Estimates for ideal, clean interfaces

Task: estimate the estimated r2SCAN+rVV10 result for the trigonal BaMg<sub>2</sub>Sb<sub>2</sub>(0001)/monoclinic Ta<sub>2</sub>O<sub>5</sub>(100) interface.
Answer: W<sub>sep</sub> 0.77 J/m^2

Q: What does estimated r2SCAN+rVV10 give for I41/amd Mo2N(001) on Pm-3m MgPd(110)?
A: The W<sub>sep</sub> is 2.7 J/m^2.